| Formula | Symmetry | Method | Electronic permittivity by r2SCAN |
|---|---|---|---|
| ordered W0.75Mo0.25S2 | P-6m2, #187 | ML-r2SCAN | 11 |